Estimated by a model fitted to DFT

Formula	Method	Remark	Result
tetragonal WB(001)/monoclinic As$_{2}$Te$_{3}$(001)	surrogate r²SCAN+rVV10	this method failed a lab check: work of separation	separation work 1.44 J/m2
P63/mmc TaS2(0001) on I4/mmm La2BiO2(103)	surrogate r²SCAN+rVV10	-	separation work 1.21 J/m2
rhombohedral LaCuO$_{3}$(10$\bar{1}$4)/cubic LuRh$_{2}$(110)	surrogate r²SCAN+rVV10	-	separation work 4.81 J/m2
Cmcm HfTe5(010) on Im-3m Fe(111)	surrogate r²SCAN+rVV10	-	separation work 1.57 J/m2
tetragonal MoSi$_{2}$(110)/hexagonal Zn(10$\bar{1}$0)	surrogate r²SCAN+rVV10	-	separation work 2.5 J/m2
cubic TaC(100)/rhombohedral LaCuO$_{2}$(01$\bar{1}$2)	surrogate r²SCAN+rVV10	this method failed a lab check: work of separation	separation work 1.3 J/m2
R-3m RbTbS2(10-14) on Pm-3m Sr3BiN(110)	surrogate r²SCAN+rVV10	-	separation work 0.73 J/m2
hexagonal ScB$_{2}$(10$\bar{1}$1)/monoclinic TaSb$_{2}$(10$\bar{1}$)	surrogate r²SCAN+rVV10	-	separation work 1.62 J/m2
cubic LaMg(111)/orthorhombic Ba$_{2}$ZnAs$_{2}$(010)	surrogate r²SCAN+rVV10	this method failed a lab check: work of separation	separation work 0.97 J/m2
Cmcm ScGe2(010) on Fd-3m YRh2(111)	surrogate r²SCAN+rVV10	-	separation work 3.48 J/m2
hexagonal Zr$_{3}$Al$_{3}$C$_{5}$(0001)/tetragonal AgAlSe$_{2}$(101)	surrogate r²SCAN+rVV10	this method failed a lab check: work of separation	separation work 1.33 J/m2
Pm-3m NdCd(110) on R-3c TeO3(01-12)	surrogate r²SCAN+rVV10	this method failed a lab check: work of separation	separation work 4.89 J/m2
Pm-3m TbMg(110) on Fd-3m SrPd2(110)	surrogate r²SCAN+rVV10	-	separation work 2.57 J/m2
RuAl(110)–CuAl2-structured Ni$_{2}$B(112) interface	surrogate r²SCAN+rVV10	this method has passed no lab check, and failed one on pairs that react	ideal work of separation (W$_{sep}$) 4.37 J/m2
cubic Nb$_{3}$Te(100)/cubic HoS(100)	surrogate r²SCAN+rVV10	-	separation work 2.02 J/m2
Fm-3m Ag(111) on Pm-3m Ca3SnO(100)	surrogate r²SCAN+rVV10	this method failed a lab check: work of separation	separation work 1.01 J/m2
cubic Nb$_{3}$Ge(100)/cubic Cs(110)	surrogate r²SCAN+rVV10	-	separation work 0.94 J/m2
cubic Ni$_{3}$Ge(111)/tetragonal InGaSb$_{2}$(100) [zincblende (110)]	surrogate r²SCAN+rVV10	this method failed a lab check: work of separation	separation work 1.9 J/m2
CuZn(110) on LiF(001) (rock salt structure)	surrogate r²SCAN+rVV10	this method failed a lab check: a work of adhesion's change between two substrates	ideal work of separation (W$_{sep}$) 0.34 J/m2
hexagonal Ti$_{5}$Si$_{3}$(10$\bar{1}$1)/orthorhombic Nb$_{2}$B$_{3}$(010)	surrogate r²SCAN+rVV10	-	separation work 4.5 J/m2
cubic Na$_{2}$Se(111)/cubic ZnSe(110)	surrogate r²SCAN+rVV10	-	separation work 0.26 J/m2
cubic VH$_{2}$(111)/cubic Mo$_{3}$Ga(100)	surrogate r²SCAN+rVV10	-	separation work 3.15 J/m2
cubic Ag(110)/monoclinic SrBiO$_{3}$(010)	surrogate r²SCAN+rVV10	this method failed a lab check: work of separation	separation work 1.31 J/m2
cubic PaN(100)/hexagonal BaAg$_{5}$(10$\bar{1}$0)	surrogate r²SCAN+rVV10	-	separation work 1.88 J/m2
cubic BeSe(111)A/trigonal BaMg$_{2}$P$_{2}$(0001)	surrogate r²SCAN+rVV10	-	separation work 0.96 J/m2
hexagonal NiSb(10$\bar{1}$0)/orthorhombic RuP$_{2}$(010)	surrogate r²SCAN+rVV10	this method failed a lab check: work of separation	separation work 1.92 J/m2
Im-3m V(110) on F-43m TiCoSb(110)	surrogate r²SCAN+rVV10	this method failed a lab check: work of separation	separation work 4.44 J/m2
orthorhombic AuSn$_{4}$(010)/cubic ScPtSb(110)	surrogate r²SCAN+rVV10	this method failed a lab check: work of separation	separation work 1.38 J/m2
tetragonal BaMoO$_{4}$(001)/cubic Cu$_{3}$VS$_{4}$(100)	surrogate r²SCAN+rVV10	-	separation work 0.63 J/m2
Fm-3m Cu(110) on P3121 GeO2(10-10)	surrogate r²SCAN+rVV10	this method failed a lab check: work of separation	separation work 2.14 J/m2
cubic Ba$_{2}$MgWO$_{6}$(100)/cubic CsAu(110)	surrogate r²SCAN+rVV10	-	separation work 0.73 J/m2
tetragonal CuInTe$_{2}$(001)/trigonal CdAs$_{2}$O$_{6}$(10$\bar{1}$1)	surrogate r²SCAN+rVV10	-	separation work 0.51 J/m2